Machine-learning estimates, not calculations

1. beta-Ga2O3 (space group C2/m), As on O's site next to W on Ga's site: surrogate hybrid DFT (HSE06) E_b ((As_{O}–W_{Ga})⁴⁺ formed from As_{O}⁺ + W_{Ga}³⁺, positive = bound) -0.66 eV
2. wurtzite AlN (space group #186), complex of a S atom occupying a N lattice site and an As atom occupying a N lattice site (S_{N}–As_{N}): surrogate hybrid DFT (HSE06) E_b ((As_{N}–S_{N})²⁺ formed from As_{N}⁺ + S_{N}⁺, positive = bound) -0.29 eV
3. baddeleyite-type HfO2, complex of Fe at an interstitial site and a C atom occupying a Hf lattice site (Fe_{i}–C_{Hf}): ML-estimated hybrid DFT (HSE06) (remark: shallow levels aren't counted) triple donor level (2+/3+) above E_v 1.7 eV
4. bromellite (BeO), complex of a Li atom occupying a Be lattice site and a C atom occupying an O lattice site (Li_{Be}–C_{O}): surrogate hybrid DFT (HSE06) E_b ((C_{O}–Li_{Be})⁻ formed from C_{O}⁰ + Li_{Be}⁻, positive = bound) 0.09 eV
5. zinc-blende Si0.5Ge0.5, complex of Cu at an interstitial site and a Ge monovacancy (Cu_{i}–V_{Ge}), long-range-ordered alloy: estimated hybrid DFT (HSE06) (remark: shallow levels aren't counted) double acceptor level (2-/-) below E_c 0.22 eV
6. diamond cubic Si (space group #227), complex of Ga on a lattice site and Cl on a lattice site (Ga_{Si}–Cl_{Si}): surrogate hybrid DFT (HSE06) E_b (neutral pair from neutral constituents, positive = bound) 2.3 eV
7. α-quartz SiO2 (space group #154), complex of an O self-interstitial and Be at an interstitial site (O_{i}–Be_{i}): estimated hybrid DFT (HSE06) (remark: shallow levels aren't counted) acceptor level (-/0) above E_v 6.54 eV
8. bixbyite Y2O3, complex of a Sn atom occupying an Y lattice site and a Sn atom occupying an Y lattice site (Sn_{Y}–Sn_{Y}): ML-estimated hybrid DFT (HSE06) (remark: shallow levels aren't counted) transition level (0/2+) above E_v 3.65 eV
9. zinc-blende SiC, complex of H at an interstitial site and a vanadium atom occupying a Si lattice site: ML-predicted hybrid DFT (HSE06) E_b ((vanadium_{Si}–H_{i})⁺ formed from vanadium_{Si}⁰ + H_{i}⁺, positive = bound) 0.87 eV
10. zinc-blende ZnSe (space group #216), complex of Ni at an interstitial site and a Be atom occupying a Zn lattice site (Ni_{i}–Be_{Zn}): ML-hybrid DFT (HSE06) (remark: shallow levels aren't counted) donor level (0/+) above E_v 1.02 eV
11. zinc-blende GaAs (space group #216), complex of Na at an interstitial site and a Nb atom occupying a Ga lattice site (Na_{i}–Nb_{Ga}): estimated hybrid DFT (HSE06) E_b ((Nb_{Ga}–Na_{i})²⁺ formed from Nb_{Ga}⁺ + Na_{i}⁺, positive = bound) -0.19 eV
12. monoclinic ZrO2 (space group #14), complex of a Zr monovacancy and a C atom occupying an O lattice site (V_{Zr}–C_{O}): ML-predicted hybrid DFT (HSE06) E_b ((C_{O}–V_{Zr})⁰ formed from C_{O}⁴⁺ + V_{Zr}⁴⁻, positive = bound) 5.59 eV